Estimates, from a fitted model

# ML-estimated band gap [eV]; ML-estimated thermal conductivity [W/(m K)]; ML-estimated modulus of compression [gigapascals]
Cu2MnGeS2.4Se1.6 = 1.9 1.52 72
Cs2AgBi0.27Sb0.73Br6 = 2.1 0.349 22.8
BaCaAl4S8 = 4.4 1.31 38.9
Gd2AlCrO6 = 3.9 3.74 195
Ba3La2(PO4)4 = 7.3 2.22 84
Cu2Si0.05Pb0.95O2 = 1.8 1.22 56
Be0.2Cd0.8O = 2.6 4.94 144
Tl2WO4 = 3.4 1.07 24.9
GdScCl6 = 5.0 1.44 22.7
Mg4InSb3O10 = 3.5 2.19 79
SrFeSn = 0.23 2.44 49.9
BaOsSe = 1.0 2.45 74
Mg2Ge0.9Si0.1 = 0.70 4.26 54
CaGa0.3Al11.7O19 = 7.5 7.3 218
Li0.5Ba1.75Si0.5S4Ge0.5 = 3.4 0.93 40.7
K0.85Rb0.15SmGeSe4 = 2.2 0.87 23.4